At the ML-HSE06 with spin-orbit coupling where it matters, averaged at 300 K, over all directions level, In₂CdS₄ (P2₁/c) shows a ⟨mh*⟩ (HSE06) of 1.7 m_e.
According to ML-r²SCAN, MgSe (R3m) (remark: without LO-TO splitting) has a highest phonon wavenumber at q = 0 (without LO–TO splitting) of 311 cm-1.
According to ML-r²SCAN, BaBi4Sb2 (P42/mnm) has an elastic shear modulus of 11 GPa.
At the ML-r²SCANh level, AgNb₄Na₃O₁₂ (P2₁2₁2) (remark: without LO-TO splitting) shows a highest phonon wavenumber at q = 0 (without LO–TO splitting) of 933 cm-1.
At the ML-r²SCAN level, SnCd₂As₄ (Pnma) (remark: without LO-TO splitting) shows a highest phonon wavenumber at q = 0 (without LO–TO splitting) of 256 cm-1.
According to ML-r²SCAN+U, K₂PbNiN₆O₁₂ (Fm3̄) has a conduction-band effective mass of 4 m_e.
At the ML-r²SCAN level, the (001) facet of InBa₃P₃ (Pnma) shows a γ_surf of 0.4 J m⁻².
According to ML-r²SCAN, Mn2Sn3PdF12 (I-4) has a conduction-band effective mass of 8 m_e.
At the ML-r²SCAN+rVV10 with HSE06 band edges level, substitutional Nb on the W site in WTe₂ (P6₃/mmc) (remark: further charges may be stable) shows a (0/−) thermodynamic transition level above the valence band edge of 0.1 eV.
According to ML-r²SCAN+U, NbVMnO₆ (P3̄1c) has an estimated band-gap energy of 1.2 eV.
According to ML-r²SCAN, the (111) facet of NbBiSr₂O₆ (Pn3̄) (from the bulk band edges) has an ionisation energy of 4.0 eV.
According to ML-HSE06+SOC, the ZnTe–ZnₓMg₁₋ₓSe (x = 0.0625) heterointerface, strained to InAs (001) (remark: this method failed a lab check) has a conduction band offset Ec(second layer) − Ec(first layer) of -0.4 eV.
At the ML-r²SCAN level, Al₂Fe₄O₉ (C2/m) shows an elastic shear modulus of 82 GPa.
At the ML-r²SCAN level, Al₀.₄₅Si₀.₄₂Ti₀.₀₇Sc₀.₀₆OxNy glass (N/(N+O) = 0.3) (remark: a learned potential made the glass) shows an estimated band gap Eg including band-tail states of 2.4 eV.
According to an ML model of a dielectric-dependent hybrid+SOC, the β-(AlₓGa₁₋ₓ)₂O₃ (x = 0.625)–β-(AlₓGa₁₋ₓ)₂O₃ (x = 0.25) heterointerface, strained to β-Al₂O₃ (010) (remark: this method failed a lab check) has a conduction band offset Ec(second layer) − Ec(first layer) of -0.9 eV.
According to ML-r²SCAN, K7NaNb8O16F16 (Pm) has a static relative permittivity of 26.